Approximate values from a learned model for possibly hypothetical materials (not calculations):

Crystal	Space group	Case	Method	Remark	Result
LaCu4Al4	Cmcm	-	ML-GGA-PBEsol	-	resistivity at 300 K 20.2 μΩ cm
aluminum sulfide (Al₂S)	#129	(100) surface plane	ML-r2SCAN+rVV10	-	work function 4.32 eV
Fe3Si on AlN(0001)	-	-	ML-r2SCAN with HSE06 band edges	this method failed a lab check	electron barrier 2.45 eV
Nd3Ti4Mn2Bi3O19	C2	(30-1) surface, from the bulk band edges	ML-r2SCAN+U	4f levels left out	ionization potential 5.02 eV